According to ML-r²SCAN with hybrid band edges, after melting in r²SCAN, amorphous Al0.6Sn0.4O1.7 on SiGe (remark: this method failed a lab check) has an electron injection barrier of 0.0 eV.

At the ML-r²SCAN with hybrid band edges level, an a-DyTiB3/GaN gate stack (remark: a learned potential made the glass; this method failed a lab check; 4f levels left out) shows an electron injection barrier of 0.8 eV.

According to ML-r²SCAN with hybrid band edges, amorphous Ca0.6Ge0.4O1.4 on InAs (remark: a learned potential made the glass; this method failed a lab check) has an electron injection barrier of 2.8 eV.

At the ML-r²SCAN with hybrid band edges level, an a-ZnO/monolayer WS2 gate stack (remark: a learned potential made the glass; this method failed a lab check) shows an electron injection barrier of 0.1 eV.

At the ML-r²SCAN with hybrid band edges level, an a-Si3Ga4/GaN gate stack (remark: a learned potential made the glass; this method failed a lab check) shows an electron injection barrier of 0.8 eV.

According to ML-r²SCAN with hybrid band edges, an a-Lu0.8Hf0.2O1.6/Si gate stack (remark: a learned potential made the glass; this method failed a lab check) has an electron injection barrier of 1.7 eV.

According to ML-r²SCAN with hybrid band edges, amorphous Si0.9Ga0.1O1.95 on 4H-SiC (remark: a learned potential made the glass; this method failed a lab check) has an electron injection barrier of 2.4 eV.

According to ML-r²SCAN with hybrid band edges, an a-Hf0.5Y0.5O1.5N0.17/Si gate stack (remark: a learned potential made the glass; this method failed a lab check) has an electron injection barrier of 1.5 eV.